A fitted model's guesses for known or invented materials:

With ML-r²SCAN+rVV10, we obtain for a tetragonal FeNi (100)/tetragonal ZnGeAs2 (100) stack (remark: this method failed a lab check) a work of separation of 2.7 J/m².